Rh(111) on top of fluorite-structured CeO₂(111)
functional: ML-r2SCAN+rVV10 with HSE06 band edges
barrier height Φ_Bn: 0.90 eV

Ta(110) on top of spinel-structured ZnGa₂O₄(001)
functional: ML-r2SCAN+rVV10 with HSE06 band edges
barrier height Φ_Bn: 0.31 eV

Bi(0001) on CdF2(111) (fluorite structure)
functional: ML-r2SCAN+rVV10 with HSE06 band edges
barrier height Φ_Bn: 0.45 eV

Fe(110) on top of ZrO2-terminated cubic perovskite-structured BaZrO₃(001)
functional: ML-r2SCAN+rVV10 with HSE06 band edges
barrier height Φ_Bn: 1.34 eV

Rh(001) on top of rhombohedral perovskite-structured LaAlO₃(112̄0)
functional: ML-r2SCAN+rVV10 with HSE06 band edges
barrier height Φ_Bn: 2.04 eV

Zn(0001) on top of GeO₂(101) (rutile type)
functional: ML-r2SCAN+rVV10 with HSE06 band edges
barrier height Φ_Bn: 0.27 eV

Nb(110) on top of Ca-terminated orthorhombic perovskite-structured CaSnO₃(010)
functional: ML-r2SCAN+rVV10 with HSE06 band edges
barrier height Φ_Bn: -0.04 eV

Au(001) on top of zircon-structured ScPO₄(100)
functional: ML-r2SCAN+rVV10 with HSE06 band edges
barrier height Φ_Bn: 2.48 eV

Cr(110) on top of Ga₂O₃(0001) (corundum type)
functional: ML-r2SCAN+rVV10 with HSE06 band edges
barrier height Φ_Bn: 1.03 eV

Zn(0001) on Al2O3(01−12) (corundum structure)
functional: ML-r2SCAN+rVV10 with HSE06 band edges
barrier height Φ_Bn: 3.66 eV

Zn(0001) on top of La-terminated X1 oxyorthosilicate-structured La₂SiO₅(010)
functional: ML-r2SCAN+rVV10 with HSE06 band edges
barrier height Φ_Bn: 2.29 eV

Tl(0001) on LiYF4(112) (scheelite structure)
functional: ML-r2SCAN+rVV10 with HSE06 band edges
barrier height Φ_Bn: 3.39 eV

In(101) on top of M′-fergusonite-structured YTaO₄(1̄11)
functional: ML-r2SCAN+rVV10 with HSE06 band edges
barrier height Φ_Bn: 1.38 eV

Zr(0001) on Zr-ended SrZrO3(101) (orthorhombic perovskite structure)
functional: ML-r2SCAN+rVV10 with HSE06 band edges
barrier height Φ_Bn: 1.09 eV

Pt₃Sn(111) on top of fluorite-structured SrF₂(111)
functional: ML-r2SCAN+rVV10 with HSE06 band edges
barrier height Φ_Bn: 4.11 eV

Os(0001) on top of fluorite-structured CeO₂(110)
functional: ML-r2SCAN+rVV10 with HSE06 band edges
barrier height Φ_Bn: 0.83 eV

In(101) on top of Sr-terminated orthorhombic perovskite-structured SrZrO₃(101)
functional: ML-r2SCAN+rVV10 with HSE06 band edges
barrier height Φ_Bn: 1.53 eV

Re(0001) on top of orthorhombic perovskite-structured YAlO₃(100)
functional: ML-r2SCAN+rVV10 with HSE06 band edges
barrier height Φ_Bn: 3.21 eV

W(110) on LaAlO3(11−20) (rhombohedral perovskite structure)
functional: ML-r2SCAN+rVV10 with HSE06 band edges
barrier height Φ_Bn: 1.37 eV

Ru(0001) on top of spinel-structured MgAl₂O₄(001)
functional: ML-r2SCAN+rVV10 with HSE06 band edges
barrier height Φ_Bn: 3.33 eV

Au(111) on top of scheelite-structured SrMoO₄(112)
functional: ML-r2SCAN+rVV10 with HSE06 band edges
barrier height Φ_Bn: 1.89 eV

Pt₃Sn(111) on top of rock salt-structured LiCl(001)
functional: ML-r2SCAN+rVV10 with HSE06 band edges
barrier height Φ_Bn: 4.60 eV

K(110) on top of matlockite-structured BiOCl(001)
functional: ML-r2SCAN+rVV10 with HSE06 band edges
barrier height Φ_Bn: -0.40 eV

Pb(001) on top of rhombohedral trifluoride-structured AlF₃(112̄0)
functional: ML-r2SCAN+rVV10 with HSE06 band edges
barrier height Φ_Bn: 1.16 eV